## GeSbN3 in P21, (101) slab
ML-r2SCAN results
E_vac − E_VBM: 5.61 eV

## AgAl5Te8 in P-42m, (100) surface
ML-r2SCAN+rVV10 results
E_vac − E_VBM: 5.43 eV

## Rb4La3SbS8 in R-3m, (10-11) slab
ML-r2SCAN+rVV10 results
E_vac − E_VBM: 4.13 eV

## RbMgI3 in P63/mmc, (10-10) surface
ML-r2SCAN+rVV10 results
E_vac − E_VBM: 5.64 eV

## C12H12ClFN2O3 in P-1, (010) slab
ML-r2SCAN+rVV10 results
E_vac − E_VBM: 5.54 eV

## Cu2ZnBr4 in I-42m, (102) surface
ML-r2SCAN+rVV10 results
E_vac − E_VBM: 5.51 eV

## Ca2CoH5 in I4mm, (114) slab
ML-r2SCAN results
E_vac − E_VBM: 2.98 eV

## CaHf2SnTe6 in C2/m, (001) surface
ML-r2SCAN+rVV10 results
E_vac − E_VBM: 4.70 eV